{"formula": "Ca5ZnO6", "sg": "C2/m", "case": "Ni on Zn's site", "xc": "ML-r2SCAN with HSE06 band edges", "remark": "further charges may be stable", "acceptor ionization energy (0/-1) [eV]": 4.36}
{"formula": "Cr₂Sr₅N₆", "sg": "Pc", "case": "interstitial Sr (Srᵢ)", "xc": "ML-r2SCAN with HSE06 band edges", "remark": "further charges may be stable", "acceptor ionization energy (0/-1) [eV]": 1.58}
{"formula": "Al₈As₇P", "sg": "F4̄3m", "case": "Mg on the Al site (MgAl)", "xc": "ML-r2SCAN with HSE06 band edges", "remark": "further charges may be stable", "acceptor ionization energy (0/-1) [eV]": 0.16}
{"formula": "Au₃Zr₃As₄", "sg": "I4̄3d", "case": "vacancy on the Zr sublattice (VZr)", "xc": "ML-r2SCAN with HSE06 band edges", "remark": "further charges may be stable", "acceptor ionization energy (0/-1) [eV]": 0.34}
{"formula": "SmPrC₃N₆", "sg": "P2₁", "case": "Pt on the Pr site (PtPr)", "xc": "ML-DD-RSH-CAM", "remark": "further charges may be stable; 4f levels left out", "acceptor ionization energy (0/-1) [eV]": 2.14}
{"formula": "AlCuGeS₄", "sg": "I4̄", "case": "Bi on the Ge site (BiGe)", "xc": "ML-r2SCAN with HSE06 band edges", "remark": "further charges may be stable", "acceptor ionization energy (0/-1) [eV]": 1.47}
{"formula": "In₂Ru", "sg": "Pnnm", "case": "Mg on the In site (MgIn)", "xc": "ML-DD-RSH-CAM", "remark": "further charges may be stable", "acceptor ionization energy (0/-1) [eV]": 0.02}
{"formula": "zinc aluminum sulfide", "sg": "I4̄", "case": "Zn-on-Al antisite (ZnAl)", "xc": "ML-r2SCAN+rVV10 with HSE06 band edges", "remark": "further charges may be stable", "acceptor ionization energy (0/-1) [eV]": 1.04}